Machine-learning estimates, not calculations

## SiC, vacancy-assisted H on C sites (with V_C) [+1], 3C
surrogate r2SCAN results
activation energy for migration: 3.01 eV